A fitted model's guesses for possibly hypothetical materials

- AsN9 [P2_1/c]: ML-DFT-r2SCAN high-frequency dielectric constant ε_∞ (r2SCAN) 3.03
- Ge23RuO48 [C2]: ML-DFT-r2SCAN electronic dielectric constant 3.10
- BiSbO4 [P-1]: ML-DFT-r2SCAN high-frequency dielectric constant ε_∞ (r2SCAN) 5.04
- KOsOCl4 [C2/m]: ML-DFT-HSE06 electronic dielectric constant 5.57
- LiHCO3 [P2_1]: ML-DFT-HSE06 electronic dielectric constant 2.16
- AlW(PO4)3 [Pmn2_1]: ML-DFT-HSE06 electronic dielectric constant 2.85
- Pb2MnO3(SeO3) [R3]: ML-DFT-HSE06 electronic dielectric constant 4.73
- bazirite (BaZrSi3O9): ML-DFT-r2SCAN high-frequency dielectric constant ε_∞ (r2SCAN) 2.86
- Li7P3S11 [I-42d]: ML-DFT-r2SCAN high-frequency dielectric constant ε_∞ (r2SCAN) 3.90
- Na2AlAsSe2S2 [Immm]: ML-DFT-r2SCAN high-frequency dielectric constant ε_∞ (r2SCAN) 6.96
- Mg2Si5O12 [Pmma]: ML-DFT-HSE06 electronic dielectric constant 2.23
- ThSi3O8 [P2/c]: ML-DFT-HSE06 electronic dielectric constant 2.90